Compound & Space group & Case & Theory & Remark & Result \\
\hline
Ti8Zr15O9 & P-3m1 & - & ML-r²SCAN, quasi-harmonic to first order & - & mean linear thermal expansion coefficient at 300 K from r2SCAN 7.3 10⁻⁶/K \\
C2H5KN3O4PS & P-1 & V_H, Δμ at the growth limit of lowest defect ΔHf & ML-r²SCAN with HSE06 band edges & further charges may be stable & formation energy (EF = Eg/2) 1.09 eV \\
Mo(Cd) alloy at 600 K & - & - & ML-DFT (r2SCAN) & - & grain-boundary segregation free energy ΔG_seg -1.01 eV \\
AlP(110) contacted by Ta2C(01-11) & - & - & ML-r²SCAN+rVV10 with HSE06 band edges & this method failed a lab check & n-type barrier height 0.46 eV \\
CaMnInBr5 & C2/c & - & ML-r²SCAN+U+rVV10 & - & hole effective mass mh* 2.84 m0 \\
BeSiP2 & Pna21 & - & ML-HSEsol & - & ΔHf -0.43 eV atom⁻¹ \\
AgPdLa3 (31-3) surface & C2/m & - & ML-DFT (r2SCAN) & - & electron work function 2.94 eV \\
ScAl3 on InAlAs2(001) & - & - & ML-r²SCAN with HSE06 band edges & this method failed a lab check & n-type barrier height 0.34 eV \\
V4SiSnBr12 & C2/m & - & ML-r²SCAN+rVV10 & - & predicted band gap 1.54 eV \\
SrTiF6·2H2O & P21/c & - & ML-DFT (r2SCAN) & without LO-TO splitting & highest Γ-point phonon frequency 3775 cm⁻¹ \\
Ti11BiAs11 (101) surface & I4/mmm & - & ML-DFT (r2SCAN) & - & γ_surf 0.95 J/m^2 \\
MoSr4O6 (101) surface & C2/c & - & ML-r²SCAN+U+rVV10 & - & IP 2.37 eV \\
Mg11LiRbO10F4 (0001) surface & P-3m1 & - & ML-DFT (r2SCAN) & - & IP 2.39 eV \\
Cu2YSn & P21/m & (001) surface & ML-DFT (r2SCAN) & - & electron work function 3.60 eV \\
zinc gallium telluride & P-42m & - & ML-r²SCAN+rVV10 & - & hole effective mass mh* 0.48 m0 \\
Ca6ErRh(BO3)6 & R-3 & (10-11) surface, from the bulk band edges & ML-hybrid DFT (HSE06) & 4f levels left out & IP 6.61 eV \\